Approximate values from a learned model for known or invented materials (not calculations)

At the ML-DFT (r2SCAN) level, ThZn$_4$La$_2$O$_4$S$_5$ (Fmmm) shows an electronic dielectric permittivity ε$_{el}$ (r2SCAN meta-GGA) of 5.68.
At the ML model of a dielectric-dependent hybrid+SOC level, the β-(Al$_x$Ga$_{1-x}$)$_2$O$_3$ (x = 0.125)–β-Ga$_2$O$_3$ heterointerface, pseudomorphic on β-AlIn$_{0.25}$Ga$_{0.75}$O$_3$($\bar{2}$01) (remark: this method failed a lab check) shows an E$_c$(β-Ga$_2$O$_3$) - E$_c$(β-Al$_{0.25}$Ga$_{1.75}$O$_3$) of -0.16 eV.
At the ML-DFT (r2SCAN) level, a (10$\bar{1}$3)-oriented InCu$_2$GdO$_4$ surface (P$\bar{3}$m1) shows an IP of 4.62 eV.
According to an ML model of the study of adsorption in HSE06 (starting from r2SCAN's structures), the (3-2-12) surface of Zr4Co3 (R-3) has an E$_{ad}$ of O using HSE06 of -3.06 eV.
At the ML-DFT (r2SCAN) level, Mn$_3$Ba$_3$O$_7$ (Cc) shows a hole mass of 14.5 m0.
At the ML-r2SCAN on a learned potential's paths level, Na hopping between interstitial positions in Na$_2$O$_2$ (P6$_3$/mmc) (ion charge: 1, path: the easiest) shows an activation barrier for hopping of 0.24 eV.
According to ML-r2SCAN+rVV10, a-(B$_2$O$_3$)$_{0.307}$(GeO$_2$)$_{0.353}$(SiO$_2$)$_{0.34}$ (remark: a learned potential made the glass) has a mass density ρ$_m$ of 2.50 g/cm^3.
At the ML-DFT (r2SCAN) level, Y$_2$O$_2$S (P6$_3$/mmc) shows a K$_0$ of 128 GPa.
According to ML-HSEsol, Al$_8$Cu$_4$Fr$_4$OPo$_{15}$ (P1) has an estimated VBM–CBM gap of 1.13 eV.
According to an ML model of the study of adsorption in HSE06 (starting from r2SCAN+rVV10's structures), a (011)-oriented Sn$_3$CoMg surface (Cmcm) has an E$_{ad}$ of O using HSE06 of -0.21 eV.
According to ML-DFT (r2SCAN), the dilute limit of Co doping in face-centered cubic Au has a solution energy relative to the elemental solute of 0.64 eV.
According to ML-r2SCAN+rVV10 with HSE06 band edges, CuZn(110) on YTaO4(010) (M′-fergusonite structure) has an electron barrier height of 1.19 eV.